Approximate values from a learned model

* tetragonal Tl5Ag4Te4 (space group I4/m): ML-r2SCAN+rVV10 atomic volume 28.2 Å3/atom
* rhombohedral Al7Te10 (space group R32): ML-r2SCAN+rVV10 Debye-averaged speed of sound 2.15 km s⁻¹
* trigonal Rb3H2Cl (space group P-3m1): ML-r2SCAN+rVV10 shifted to the HSE06 gap real part of the refractive index at 589 nm with the electric field perpendicular to c 1.62
* RhIrB (space group Fdd2): ML-r2SCAN atomic volume 12.1 Å3/atom